A fitted model's guesses for possibly hypothetical materials (not calculations).

ML-r2SCAN+rVV10 run on BaYbCdSbP (Cmc21, no. 36) finished: predicted band gap = 0.00 eV
ML-r2SCAN+U run on RbFeMo3O11 (P-3m1) finished: predicted band gap = 2.92 eV